{"compound": "Ta3Ga12Mo10", "space_group": "Fm-3m", "method": "ML-PBEsol+SOC", "ρ(300 K) [μΩ-cm]": 103}
{"compound": "HfCo3B", "space_group": "P4/mbm, #127", "method": "ML-r2SCAN", "ρ(300 K) [μΩ-cm]": 31}
{"compound": "MgCu2Ga", "space_group": "P63/mmc, #194", "method": "ML-r2SCAN", "ρ(300 K) [μΩ-cm]": 6}
{"compound": "Lu4Pt7Ge6", "space_group": "I4/mmm", "method": "ML-r2SCAN", "ρ(300 K) [μΩ-cm]": 64}